# Output of a DFT surrogate for possibly hypothetical materials

[ML-r²SCAN] melt-quenched amorphous Ge35Si27Se38 (remark: a learned potential made the glass): static dielectric constant ε0 = 13.9
[ML-r²SCAN] amorphous As56Si44 oxide (remark: a learned potential made the glass): static dielectric constant ε0 = 5.79